Predictions of a model fitted to DFT.

tetragonal ZnF₂(101) grown on monoclinic In₂Ge₂O₇(110)
functional: ML-r2SCAN+rVV10 with HSE06 band edges
valence offset (film less substrate): -0.9 eV